Estimates, from a fitted model

For each compound: ML-estimated atomic volume [Å³]; ML-estimated formation enthalpy [eV/atom]
BiPb2BrO8: 15.6, -0.73
As1 C2 Mg1 O9: 15.2, -1.64
Al1 Hg2 K1 S4: 25, -0.84
SrCu3Ru4Se12: 19.2, -0.54
B1 Br6 Sc4: 25, -1.67
C16 Cu1 N2 O6: 14.5, -0.06
Gd1 Ge1 Pt2: 18.5, -1.01
B1 Se3 Sm1: 23, -1.20
Hf4In6Co7: 16.4, -0.32
Cs3 Hg1 O3: 27, -1.19
Cr1 F4 Li2: 11.1, -2.99
Cu1 Tl1: 19.3, 0.09
Cr2 H9 N3 O7 V3: 8.8, -1.34
Hf1 Mo1 Tl4 (Cm, #8): 23, 0.03
Al1 B2 C1 Co2: 9.0, -0.27
Bi1 O3 P1 Sr3: 22, -2.37